Output of a DFT surrogate for materials that may not exist (not simulated directly):

Formula; Functional; Remark; Threshold shift [V]
(Sr,Bi)O_x-inserted amorphous SiO2/HfO2 (inserted cations: 75% Sr, 25% Bi); ML-r2SCAN meta-GGA; "a learned potential made the glass; this method failed a lab check; the HfO2 is largely crystalline"; -1.141
amorphous SiO2/HfO2 interface with 10.9×10¹⁴ cations per cm² (50% Po, 50% Sr) added as an oxide layer; ML-r2SCAN meta-GGA; "a learned potential made the glass; this method failed a lab check; the HfO2 is largely crystalline"; -1.093